largely disordered Zr3Cr on amorphous Al2O3 by ML-r²SCAN (remark: a learned potential made the glass; this method failed a lab check) => effective metal work function 3.59 eV
largely disordered AlY/a-HfO2 stack by ML-r²SCAN (remark: a learned potential made the glass; this method failed a lab check) => effective metal work function 3.35 eV
crystalline Ta3WC4 on amorphous Al2O3 with 7 O/nm² between them by ML-r²SCAN (remark: a learned potential made the glass; this method failed a lab check) => effective metal work function 4.56 eV
W3Ga/a-HfSiO4 stack by ML-r²SCAN (remark: a learned potential made the glass; this method failed a lab check) => effective metal work function 4.33 eV
crystalline NiRu/a-ZrO2 stack, interfacial oxygen 2 nm⁻² by ML-r²SCAN (remark: a learned potential made the glass; this method failed a lab check) => effective metal work function 4.76 eV
LaHf/a-Al2O3 stack by ML-r²SCAN (remark: a learned potential made the glass; this method failed a lab check) => effective metal work function 3.40 eV
crystalline Zr3NbC4/a-HfO2 stack, interfacial oxygen 4.5 nm⁻² by ML-r²SCAN (remark: a learned potential made the glass; this method failed a lab check) => effective metal work function 3.56 eV
largely disordered CaMo/a-HfSiO4 stack by ML-r²SCAN (remark: a learned potential made the glass; this method failed a lab check) => effective metal work function 3.64 eV
Sr/a-Al2O3 stack, interfacial oxygen 7 nm⁻² by ML-r²SCAN (remark: a learned potential made the glass; this method failed a lab check) => effective metal work function 3.23 eV
largely disordered NiAu/a-ZrO2 stack by ML-r²SCAN (remark: a learned potential made the glass; this method failed a lab check) => effective metal work function 4.64 eV
crystalline Zr3AgC4 on amorphous HfO2 by ML-r²SCAN (remark: a learned potential made the glass; this method failed a lab check) => effective metal work function 3.67 eV
crystalline Cu3Ca/a-Al2O3 stack, interfacial oxygen 7 nm⁻² by ML-r²SCAN (remark: a learned potential made the glass; this method failed a lab check) => effective metal work function 4.08 eV